Estimates, from a fitted model

Exercise 4. Use the fact that the ML-estimated band gap of Nd0.04La2.96VO7 is 3.48 eV.
In K5GeAs3 the ML-estimated E_g is 1.1 eV at room temperature.